Estimated by a model fitted to DFT

formula	space group	system	functional	result
SiC	F-43m	zinc migration by the vacancy mechanism, 3C, on C's site, paired with a vacancy of C, charge +2	ML-predicted r2SCAN	diffusion barrier 5.34 eV
ZrO2	-	Mo_i, q = +3, tetragonal	ML-predicted r2SCAN	hopping barrier for long-range diffusion 2.39 eV